Machine-learned estimates follow: all values approximate what the named method would give, and none is a calculation or measurement. Some random noise has been added.

If you need the best-site segregation energy for the Nb/Ge(001) interface with Sn on a host lattice site (remark: an idealized interface), estimated r2SCAN gives -0.30 eV.
The predicted pairing energy (isolated neutral defects minus neutral pair, positive if bound) for a single As atom replacing Ti and an interstitial Fe atom in adjacent positions in the anatase TiO2 lattice, using estimated HSE06, is 0.78 eV.
Turning to Re substituting for Si next to interstitial H in SiGe, ordered as zinc blende (the real alloy is random), the estimated HSE06 binding energy (cost of moving the two defects far apart, all species neutral) amounts to 2.5 eV.
For a system consisting of Al(001) on Mo2C(110) (ζ-Fe2N structure) with Si at 11.7 atoms per nm² trapped beneath the film (remark: this method has passed no lab check, and failed one on pairs that react), the estimated r2SCAN+rVV10 work of separation (relaxed separated slabs minus the joined interface, per unit area, with the impurity on its preferred side) is 1.76 J/m².
[estimated r2SCAN] The best-site segregation energy (interface minus semiconductor interior) for interstitial Al sitting between the Cu film and the Si(111) surface (remark: an idealized interface) is -1.47 eV.
For a system consisting of Sb substituting for O with S substituting for O as its nearest neighbour in BeO (P63mc) (remark: all defects neutral), the estimated HSE06 defect-pair binding energy is 0.2 eV.
Our estimated HSE06 estimate of the association energy (energy released on pairing, with all species neutral) for the Ga_Si substitutional defect next to an extra Hf atom between lattice sites in SiGe (F-43m) is 1.71 eV.
When the Zn2Be2V complex in silicon (remark: all defects neutral) is treated with estimated HSE06, the total vacancy-dopant binding energy is 6.2 eV.
Evaluating the defect-pair binding energy for substitutional Te on the Ge site and Li on a host lattice site side by side in germanium (remark: all defects neutral) with estimated HSE06 gives 2.4 eV.
For the solute segregation energy (energy with the dopant at its preferred interface site less that with it in the semiconductor) of an interstitial Cu atom where Ag3Sn (relaxed from COD 9011118) meets Si(001) (remark: an idealized interface), estimated r2SCAN yields -1.1 eV.
The estimated HSE06 value of the interstitial binding energy (relative to the existing neutral cluster and a distant neutral interstitial, positive if bound) for the Sb3V complex in Si (Fd-3m) after capturing the N interstitial is about 1.53 eV.
Estimated r2SCAN | Ni(111) on rock salt-type TaN(001) with 1.4e15 atoms/cm² of Cl where the two meet (remark: not checked against measurements) | relaxed separation work (lower of the values for leaving the impurity on the film or on the substrate) | about 1.69 J/m²
In the case of a pair of adjacent defects in zinc-blende GaSb comprising a vacancy on the Ga sublattice and Ni at an interstitial site, the binding energy (energy released when two neutral defects form a neutral pair) from estimated HSE06 is 3.0 eV.
For the segregation energy (dopant energy at the best interface site minus that inside the semiconductor) for the S interstitial in the interfacial region of Er/Si(110) (remark: an idealized interface), the estimated r2SCAN value is -3.51 eV.
For interstitial Cl in the first coordination shell of an extra Ta atom between lattice sites in GaP, estimated HSE06 gives the defect-pair binding energy (all species neutral, positive for attraction) as about 0.8 eV.
